{"compound": "LaSc2Cu2", "space_group": "#12", "method": "ML-r2SCAN meta-GGA", "bare plasma frequency ωpl [eV]": 2.5}
{"compound": "amorphous Zn83Cu12Ti5 oxide", "method": "ML-r2SCAN meta-GGA", "remark": "a learned potential made the glass", "ε(0)": 13}